* KSrGaAs2O8 (Cc): ML-hybrid DFT (HSE06) predicted band gap 5.4 eV
* Pa2Pd4SbTe3Ti (P-42m, no. 111): ML-DFT (r2SCAN) formation enthalpy -0.8 eV atom⁻¹
* AsPZn3 (I4_1/acd, no. 142), migration of the arsenic vacancy, ion charge: 2, path: the easiest: ML-HSE06 on a learned potential's paths activation energy for migration 1.2 eV
* Ge3MoN4 (11-24) (P-6m2, no. 187): ML-DFT (r2SCAN) surface energy 1.3 J m⁻²